Q: What does ML-r2SCAN meta-GGA give for CeHg (I4_1/amd)?
A: The plasma frequency ωp is 2.9 eV.